# Predictions of a model fitted to DFT for real and hypothetical materials

ML-r2SCAN+rVV10 with HSE06 band edges predicts that F-43m InAs(110) on Pnnm OsAs2(010) has a conduction offset (film less substrate) of -0.53 eV.